# Values estimated by a neural network for known or invented materials

With ML-r2SCAN+rVV10, we obtain for the (0001) surface of BaMg2P2 (P-3m1) (from the bulk band edges) an ionization energy of 3.96 eV.

Calculations on the (10-1) surface of Cd6Ge2S5O5 (P-1) (from the bulk band edges) with ML-HSE06 hybrid DFT yield an ionization energy of 6.74 eV.